# Learned estimates of DFT results for possibly hypothetical materials (not first-principles results)

Compound  Symmetry  System  Functional  Remark  Result
SnFe2(SeO3)4  P1  -  ML-r2SCAN+U  -  electron effective mass 17.4 m_e
Sc$_{5}$Sn$_{3}$ on a cadmium selenide (10-10) substrate  -  -  ML-r2SCAN with HSE06 band edges  this method failed a lab check  electron barrier -0.35 eV
junction between β-Al$_{x}$In$_{1-x}$GaO$_{3}$ (x = 0.75) and β-(Al$_{x}$Ga$_{1-x}$)$_{2}$O$_{3}$ (x = 0.625) on β-Ga$_{2}$O$_{3}$(001)  -  -  an ML model of a dielectric-dependent hybrid + spin-orbit coupling  this method failed a lab check  hole barrier from the first layer into the second 0.16 eV
tetragonal Hf1 Y5  No. 123  -  ML-r2SCAN  -  shear modulus 28.0 GPa
hexagonal Al1 C1  No. 186  Cu substitutional on Al  ML-r2SCAN  further charges may be stable  transition level above valence band (0/-1) 0.87 eV
(110) orthorhombic Cu1 Si1 Zr2 surface  No. 26  -  ML-PBEsol  -  work function 3.64 eV
(211) cubic Mo3 Nb5 surface  No. 229  -  ML-BEEF-vdW, on RPBE's structures  -  adsorption energy of CO by BEEF-vdW -2.28 eV
monoclinic Bi2 Cs4 Sn1 Te2 Zn1  No. 12  -  ML-r2SCAN  -  mean lattice thermal conductivity with one isotope of each element at 300 K by the Boltzmann equation in r2SCAN 0.35 W/(m K)
(10-10) trigonal Al1 In3 N4 surface  No. 156  -  ML-r2SCAN+rVV10  -  ionization potential 5.24 eV
tetragonal Cd1 Fe1 Np1 O6  No. 102  neutral O vacancy, O-rich  ML-r2SCAN  -  formation energy 1.95 eV
triclinic As2 La4 O4 S5  No. 1  -  ML-r2SCAN  -  electronic permittivity 5.82
triclinic As4 B28 Cl2 H14  No. 2  -  ML-r2SCAN+rVV10  -  electron effective mass 2.62 m_e